Estimates from a network trained on simulations for possibly hypothetical materials (not calculations)

Al<sub>2</sub>MoO<sub>6</sub> [P-31m], interstitial molybdenum, in the growth that favours it most by ML-r2SCAN with HSE06 band edges (remark: further charges may be stable) → defect formation energy at mid-gap -0.73 eV
SrAuF<sub>4</sub> [I4/mcm], sulfur replacing fluorine, in the growth that favours it most by ML-r2SCAN with HSE06 band edges (remark: further charges may be stable) → defect formation energy at mid-gap 4.27 eV
Cu2Ag3BP6S18 [C2/c], interstitial Al by an ML model of the study of a defect (r2SCAN, against HSE06's band edges) (remark: further charges may be stable) → ΔH<sub>f</sub> of the defect at E<sub>F</sub> = E<sub>VBM</sub> + E<sub>g</sub>/2 in its most favorable growth limit 3.40 eV
Sr<sub>6</sub>Y<sub>2</sub>Al<sub>4</sub>O<sub>15</sub> [C2], magnesium replacing yttrium, in the growth that favours it most by ML-r2SCAN with HSE06 band edges (remark: further charges may be stable) → defect formation energy at mid-gap -0.23 eV